Estimates for ideal, clean interfaces

According to ML-estimated r2SCAN+rVV10, Pnma Pd3B(010) on P4/mbm Hf3Ge2(110) has a work of interfacial separation of 4.13 J/m².